{"formula": "Al₂Te₅", "sg": "Cmc2₁, #36", "case": "Te vacancy diffusion, ion charge: 2, path: the easiest", "xc": "ML-r²SCAN+rVV10 on a learned potential's paths", "migration barrier [eV]": 0.79}
{"formula": "Ca₂InGa₃S₈", "sg": "P2₁/c, #14", "case": "diffusion of interstitial S, path: the easiest", "xc": "ML-HSE06 on a learned potential's paths", "migration barrier [eV]": 0.71}
{"formula": "Ba7Y7In9TeO47", "sg": "P-1", "case": "Ba migration by the vacancy mechanism, charge: 2, path: the easiest", "xc": "ML-HSE06 on a learned potential's paths", "migration barrier [eV]": 2.01}
{"formula": "Li2Cu(NO3)4", "sg": "P21/c", "case": "Li migration by the interstitial mechanism, charge: 1, path: the easiest", "xc": "ML-r²SCAN on a learned potential's paths", "migration barrier [eV]": 0.46}